Estimated by a model fitted to DFT

- Ta$_2$C(01-11) (P-3m1)/Ti$_3$Al(20-21) (P6$_3$/mmc) junction: estimated r2SCAN+rVV10 interfacial work of separation 4.25 J/m²
- Re(0001) coating on CoSi$_2$(111): estimated r2SCAN+rVV10 (remark: this method has passed no lab check, and failed one on pairs that react) interfacial work of separation 4.42 J/m²
- C2/m Lu2Si2O7(010) on Fm-3m CaF2(111): estimated r2SCAN+rVV10 interfacial work of separation 1.06 J/m²
- TaP(101) (I4$_1$md)/Zr$_5$Te$_4$(110) (I4/m) junction: estimated r2SCAN+rVV10 interfacial work of separation 1.54 J/m²
- Rb$_2$S$_3$(010) (Cmc2$_1$)/WO$_3$(001) (P4/nmm) junction: estimated r2SCAN+rVV10 interfacial work of separation 0.6 J/m²
- I-4 Ni3P(110) on R-3m Bi4Se3(0001): estimated r2SCAN+rVV10 interfacial work of separation 1 J/m²
- Pnma Cr3C2(101) on Pm-3m YPt3(110): estimated r2SCAN+rVV10 interfacial work of separation 4.26 J/m²
- TaMoN(001) (P4/nmm)/TaNi$_3$(001) (Pmmn) junction: estimated r2SCAN+rVV10 interfacial work of separation 2.55 J/m²
- Pm-3m RbCaF3(110) on R-3m RbHoO2(0001): estimated r2SCAN+rVV10 interfacial work of separation 0.2 J/m²
- Tm(0001) (P6$_3$/mmc)/TiIr$_3$(111) (Pm-3m) junction: estimated r2SCAN+rVV10 interfacial work of separation 4.36 J/m²
- Ni$_3$Si(111) (Pm-3m)/Li$_3$As(0001) (P6$_3$/mmc) junction: estimated r2SCAN+rVV10 (remark: this method failed a lab check: work of separation) interfacial work of separation 1.31 J/m²
- I4/m Ga2Te5(100) on Pnnm InS(010): estimated r2SCAN+rVV10 interfacial work of separation 0.2 J/m²
- Pm-3m CuAu3(100) on P212121 BaGeO3(001): estimated r2SCAN+rVV10 (remark: this method failed a lab check: work of separation) interfacial work of separation 0.82 J/m²
- Cu$_2$S(100) (P4$_3$2$_1$2)/Ge(110) (Fd-3m) junction: estimated r2SCAN+rVV10 interfacial work of separation 0.91 J/m²
- CoAl(110) coating on LaPO$_4$(010): estimated r2SCAN+rVV10 (remark: this method failed a lab check: a work of adhesion's change between two substrates) interfacial work of separation 0.56 J/m²
- Ca(111) (Fm-3m)/PbTiO$_3$(100) (P4mm) junction: estimated r2SCAN+rVV10 (remark: this method failed a lab check: work of separation) interfacial work of separation 2.42 J/m²
- MnPd(110) (P4/mmm)/LaZn$_5$(10-10) (P6/mmm) junction: estimated r2SCAN+rVV10 interfacial work of separation 2.9 J/m²
- Fm-3m Au(111) on R-3 MnTiO3(01-12): estimated r2SCAN+rVV10 (remark: this method failed a lab check: work of separation) interfacial work of separation 0.92 J/m²
- ScAlO$_3$(001) (Pnma)/InGaAs$_2$(100) (P-4m2) [zincblende (110)] junction: estimated r2SCAN+rVV10 interfacial work of separation 0.87 J/m²
- PdCu$_3$(111) (Pm-3m)/BaO$_2$(001) (I4/mmm) junction: estimated r2SCAN+rVV10 (remark: this method failed a lab check: work of separation) interfacial work of separation 0.87 J/m²
- Pnma IrGe(011) on P-6m2 WC(11-20): estimated r2SCAN+rVV10 interfacial work of separation 3.5 J/m²
- CuPd(110) coating on B-ended ScB$_2$(0001): estimated r2SCAN+rVV10 (remark: this method has passed no lab check, and failed one on pairs that react) interfacial work of separation 4.28 J/m²
- NbSe$_2$(0001) (P6$_3$/mmc)/CuAlTe$_2$(001) (I-42d) junction: estimated r2SCAN+rVV10 (remark: this method failed a lab check: work of separation) interfacial work of separation 0.21 J/m²
- Pd$_4$S(001) (P-42$_1$c)/Rb$_2$PbCl$_6$(111) (Fm-3m) junction: estimated r2SCAN+rVV10 (remark: this method failed a lab check: work of separation) interfacial work of separation 1.44 J/m²
- P63/mmc Ru2B3(10-10) on P63/mmc Zr(10-11): estimated r2SCAN+rVV10 interfacial work of separation 5.19 J/m²
- Ac(110) (Fm-3m)/AcH$_2$(110) (Fm-3m) junction: estimated r2SCAN+rVV10 interfacial work of separation 1.72 J/m²
- NiGe(001) (Pnma)/PbO(100) (Pbcm) junction: estimated r2SCAN+rVV10 (remark: this method failed a lab check: work of separation) interfacial work of separation 0.49 J/m²
- Ta$_5$N$_6$(0001) (P6$_3$/mcm)/PaN(111) (Fm-3m) junction: estimated r2SCAN+rVV10 interfacial work of separation 2.44 J/m²
- CoSi$_2$(110) (Fm-3m)/AcH$_2$(111) (Fm-3m) junction: estimated r2SCAN+rVV10 interfacial work of separation 2.22 J/m²
- TiW(100) (Fd-3m) [bcc (100)]/BaMoO$_3$(100) (Pm-3m) junction: estimated r2SCAN+rVV10 interfacial work of separation 3.6 J/m²
- Pm-3m LaPd3(110) on I-43d Th3P4(110): estimated r2SCAN+rVV10 (remark: this method failed a lab check: work of separation) interfacial work of separation 2.71 J/m²
- TiSe(10-10) (P6$_3$/mmc)/LaRh$_2$(100) (Fd-3m) junction: estimated r2SCAN+rVV10 interfacial work of separation 2.2 J/m²